orthorhombic Li10AlInS8 (space group Pmmn, #59) by ML-r2SCAN meta-GGA => electronic permittivity 3.87
orthorhombic AgInTeS (space group I212121, #24) by ML-r2SCAN and r2SCAN+rVV10 => electronic permittivity 8.2
monoclinic TlBS3 (space group P21/c, #14) by ML-r2SCAN meta-GGA => electronic permittivity 5.85
monoclinic FeSbS (space group P21/c, #14) by ML-r2SCAN meta-GGA => electronic permittivity 22.6
rhombohedral Sr2BiSbO6 (space group R3, #146) by ML-r2SCAN and HSE06 => electronic permittivity 4.24
monoclinic LaSnF7 (space group P21, #4) by ML-r2SCAN meta-GGA => electronic permittivity 2.14
cubic Bi2CdSe4 (space group Fd-3m, #227) by ML-HSE06 hybrid DFT => electronic permittivity 10.1
tetragonal RbNaAl2Te4 (space group P4/nbm, #125) by ML-HSE06 hybrid DFT => electronic permittivity 5.57